Machine-learning estimates for materials that may not exist (not simulated directly):

With ML-hybrid DFT (HSE06), we obtain for substitutional F on the O site (F_O) in InAlO3 [P63/mmc] (remark: further charges may be stable) a transition level ε(+/0) measured from the VBM of 4.05 eV.
With ML-r²SCAN with HSE06 band edges, we obtain for Nb3Te in contact with Ge(110) (remark: this method failed a lab check) a Schottky barrier height for electrons of 0.60 eV.
With ML-r²SCAN with HSE06 band edges, we obtain for substitutional O on the P site (O_P) in Cd2ZrSiP4 [I-4] (remark: further charges may be stable) an acceptor ionization energy (0/-) of 1.45 eV.
Calculations on C4H5BrN2S [Pca21] with ML-r²SCAN+rVV10 yield a hole eff. mass of 5.5 m0.
With ML-r²SCAN+rVV10 with HSE06 band edges, we obtain for monolayer Sb2Te3/Ag(100) (remark: this method failed a lab check) a Schottky barrier height for electrons of -0.30 eV.
Calculations on Gd2W3O12 [Pba2] with ML-DFT (r2SCAN) yield an electron band mass of 2.64 m0.
With ML-DFT (r2SCAN), we obtain for an amorphous SiO2–HfO2 dielectric stack incorporating a layer of Be–U–O with cation fractions of 50% Be and 50% U (remark: a learned potential made the glass; this method failed a lab check; the HfO2 is largely crystalline) a threshold voltage shift of -0.057 V.
With ML-DFT (r2SCAN), we obtain for Ba3Sr3Lu4Te2O10 [P-1] (remark: without LO-TO splitting) an ω_max(Γ) of 638 cm^-1.
Calculations on Mg8CuAu2 [C2/m] with ML-DFT (r2SCAN) yield a bulk modulus of 58 GPa.
With ML-r²SCAN+rVV10 with HSE06 band edges, we obtain for monolayer PtSe2/Pt3Sn(111) (remark: this method failed a lab check) a Schottky barrier height for electrons of 0.95 eV.
With ML-r²SCAN+rVV10, we obtain for the Bi(0001)–YTaO4(−111) interface (remark: this method failed a lab check) a work of separation W_sep of 0.33 J m-2.
Calculations on the (010) surface of Bi3Te2S2 [C2/m] with ML-r²SCAN+rVV10 yield a work function Φ of 4.03 eV.